Compound	Space group	System	Functional	Formation energy E_f [eV]
Pr4Ag2BiAs	Amm2	V_Ag^×, μ_Ag at the Ag-rich limit	ML-r2SCAN	0.7
Zn7Ga8Fe8Au	P-62m	V_Fe^×, μ_Fe at the Fe-rich limit	ML-r2SCAN	0.4
alpha-ZrPt	-	V_Pt^×, μ_Pt at the Pt-rich limit	ML-r2SCAN	3.3
Lu2MnIr4Os	C2/c	neutral Mn vacancy, Mn-rich	ML-r2SCAN	2.2
AgCa2Te3	Immm	neutral Te vacancy, Te-rich	ML-r2SCAN+rVV10	0.8
LiSr4BiTe3	Pnma	V_Te^×, μ_Te at the Te-rich limit	ML-r2SCAN+rVV10	4.6
La4Sn5Ge2	P2/m	V_Ge^×, μ_Ge at the Ge-rich limit	ML-r2SCAN	1.0
Ga4TiO8	C2/m	V_O^×, μ_O at the O-rich limit	ML-r2SCAN	4.4
La3YIn4O12	Pm	V_O^×, μ_O at the O-rich limit	ML-r2SCAN	4.9
SrMg8Cd3S12	P1	neutral S vacancy, S-rich	ML-r2SCAN	3.5
Ag8TiSe6	Pmn21	V_Se^×, μ_Se at the Se-rich limit	ML-r2SCAN+rVV10	1.7
NaAg3Ta4O12	R3c	neutral O vacancy, O-rich	ML-r2SCAN	4.8
ordered Sn0.125Ge0.875	P-43m	V_Ge^×, μ_Ge at the Ge-rich limit	ML-r2SCAN	2.3
Li2ZnGeS4	Pmn21	V_Zn^×, μ_Zn at the Zn-rich limit	ML-r2SCAN	4.3
Ba2HgS3	Pnma	V_S^×, μ_S at the S-rich limit	ML-r2SCAN+rVV10	1.9
Zr2GaN	Pmmn	V_N^×, μ_N at the N-rich limit	ML-r2SCAN	4.2
SrCuGe	P63/mmc	V_Ge^×, μ_Ge at the Ge-rich limit	ML-r2SCAN+rVV10	1.9
PdPtS2	P21/c	V_S^×, μ_S at the S-rich limit	ML-r2SCAN	3.0
Pd4B	I41/amd	V_Pd^×, μ_Pd at the Pd-rich limit	ML-r2SCAN	1.5
BeAl2S4	Fd-3m	V_S^×, μ_S at the S-rich limit	ML-r2SCAN	4.1
SInTe2	I4/mcm	V_Te^×, μ_Te at the Te-rich limit	ML-r2SCAN+rVV10	0.5
Cs2Ni4Bi4P4Pt3	R3m	V_Ni^×, μ_Ni at the Ni-rich limit	ML-r2SCAN+rVV10	1.0
CsSrSnSbF8	P-43n	V_F^×, μ_F at the F-rich limit	ML-r2SCAN	4.8
ZnFeF4	C2/c	V_F^×, μ_F at the F-rich limit	ML-r2SCAN+U	5.4
RhIrPt6	C2/m	neutral Ir vacancy, Ir-rich	ML-r2SCAN	0.6
Sc3Nb3B3C2N	Cmcm	V_Nb^×, μ_Nb at the Nb-rich limit	ML-r2SCAN	4.7
HfCoB4	Cmmm	V_Hf^×, μ_Hf at the Hf-rich limit	ML-r2SCAN	3.8
Cu3O	P312	neutral O vacancy, O-rich	ML-r2SCAN	2.1
wurtzite-derived Zn2PN3	-	V_Zn^×, μ_Zn at the Zn-rich limit	ML-r2SCAN	4.7
Nb4Fe2N	Fd-3m	V_N^×, μ_N at the N-rich limit	ML-r2SCAN	3.8
Bi2Te2Se	R-3m	neutral Se vacancy, Se-rich	ML-r2SCAN+rVV10	2.4
Sr3YIr2O9	P63/mmc	V_Y^×, μ_Y at the Y-rich limit	ML-r2SCAN	9.4